A fitted model's guesses for materials that may not exist (not first-principles results):

ML-r2SCAN predicts that Pd3B on GaN(10-10) has an interface energy of 1.4 J/m².

ML-r2SCAN+rVV10 gives P63/mmc Ti(10-10) on P43212 Y2Ge2O7(101) (remark: this method failed a lab check) a work of separation of 3.8 J/m².

ML-r2SCAN+rVV10 predicts that two-layer TaTcTe4 (remark: this method failed a lab check) has a work of separation of 0.35 J/m².

ML-r2SCAN+rVV10 with HSE06 band edges gives F-43m ZnSe(110) on Pm-3m PbTiO3(100) a valence offset (film less substrate) of 1.0 eV.

ML-r2SCAN+rVV10 gives trigonal LiCsSeCl6 in P312, no. 149 (remark: without LO-TO splitting) a highest zone-center phonon of 338 cm-1.

an ML model of a dielectric-dependent hybrid + spin-orbit coupling predicts that the β-Al0.5In0.25Ga1.25O3/β-Al1.25Ga0.75O3 heterojunction grown on β-Ga2O3(001) (remark: this method failed a lab check) has an electron barrier from the first layer into the second of 0.9 eV.

ML-r2SCAN+rVV10 gives cubic LaS(100) on cubic Si(110) (remark: this method failed a lab check) a work of separation of 1.7 J/m².

ML-r2SCAN+rVV10 gives monoclinic H15C13N3O2 in P21, no. 4 a predicted band gap of 3.2 eV.

ML-r2SCAN+rVV10 with HSE06 band edges gives antisite Nb on the Cu sublattice in cubic copper niobium selenide in P-43m, no. 215 (under the most favorable growth conditions for the defect) (remark: further charges may be stable) a formation energy with Fermi level in mid gap of 2.8 eV.

ML-r2SCAN predicts that LiTiPd6 in P4/mmm has a bulk modulus of 159 GPa.

ML-HSE06 gives the monoclinic WCo3MgSrO8 (110) surface in C2/m, no. 12 (from the bulk band edges) an ionization potential of 5.3 eV.

ML-r2SCAN gives the (211) surface of Ag2Zn3SiAs4 in I-42m a work function of 4.8 eV.

ML-r2SCAN+rVV10 predicts that rhombohedral SnPdS3 in R-3, no. 148 has a bulk modulus of 42 GPa.

ML-r2SCAN predicts that the (010) surface of V2Ca3N in Cm has a work function of 2.9 eV.

ML-r2SCAN predicts that a crystalline Co3MoC4/a-Al2O3 stack (remark: a learned potential made the glass; this method failed a lab check) has an effective work function of 4.3 eV.

ML-r2SCAN+rVV10 predicts that a Pt3Sn(111)/rock salt-type CaO(110) stack (remark: this method failed a lab check) has a work of separation of 1.8 J/m².